Within ML-r2SCAN+rVV10, a neutral O vacancy in MoSb2O4(TeO3)2 [C2/c] (O-rich) is found to have a formation energy of 3.04 eV.
Within ML-r2SCAN+rVV10, monolayer InSe on ZrN(100) is found to have an unrelaxed work of separation W_sep of 1.70 J/m2.
ZnAl6SiP8 [Imm2] was studied in ML-r²SCAN, where its bulk modulus B_0 equals 90 GPa.
Li2Ca3Cl8 [C2/m, No. 12] was studied in ML-r2SCAN+rVV10, where its effective mass (holes) equals 4.2 m_0.